# ML estimates for materials that may not exist

ML-r²SCAN predicts that LaZrRu4Si2 [P4/mmm] has an incompressibility of 176 GPa.
ML-r²SCAN+rVV10 gives amorphous GeNbSiOx (Ge:Nb:Si = 57:22:21) (remark: a learned potential made the glass) a volumetric mass density of 3.44 g/cm3.
ML-r²SCAN gives NiIn₃Ti₂Sr₆Ge₃S₁₉ [Pmm2] an incompressibility of 49.3 GPa.
ML-r²SCAN+rVV10 predicts that Ir₆Ca₂Na₃B₆ [I4/mmm] has an incompressibility of 64 GPa.
ML-HSE06 predicts that B₈H₆BrN [I4̄] has a predicted VBM–CBM gap of 4.97 eV.
ML-r²SCAN+rVV10 with HSE06 band edges predicts that a F atom occupying a Se lattice site in Cd₂HgSe₃ [Cc] (remark: further charges may be stable) has a (+/0) donor level above the valence band of 0.92 eV.
ML-HSE06 gives a F atom occupying an O lattice site in Ag₂TaO₆As [P1̄] (remark: further charges may be stable) a (0/-) acceptor level above the valence band of 2.23 eV.
ML-r²SCAN+D4 predicts that the (100) surface of Au2Se2O5 [P21/c] has a γ_surf of 0.22 J m⁻².